Estimates, from a fitted model

Columns: ML-estimated static dielectric constant; ML-estimated formation enthalpy [eV/atom]; ML-estimated average volume per atom [Å³]
Ba2GdVO6: 23 -3.24 15.89
Ba2FePO6: 15 -2.82 13.95
SbO2F: 12 -1.76 12.45
PbZr0.39Ti0.61O3: 310 -2.59 13.41
Ba2Ca3O15Ta4: 36 -3.31 13.57
Sr4PrFe3O10: 21 -2.69 13.87
Rb2CaAs4O12: 7.5 -1.90 16.20
YbCeV2O8: 12 -3.16 13.92